Machine-learning estimates, not calculations

bulk 2H-WSe2, Ru_i diffusion, charge state +1 | estimated r²SCAN | migration barrier: 1.35 eV
diamond-cubic Ge [Fd-3m], B on Ge's site next to Zn on Ge's site | ML-HSE06 | binding energy Eb for neutral pair from neutral constituents (> 0 is attractive): -0.6 eV
bulk 2H-MoS2, P_i diffusion, charge state -1 | ML-estimated r²SCAN | migration barrier: 0.97 eV
wurtzite GaN, nearest-neighbor Si_Ga–Cl_N pair | ML-HSE06 | binding energy Eb for Fermi energy at the valence band edge (> 0 is attractive): -1.36 eV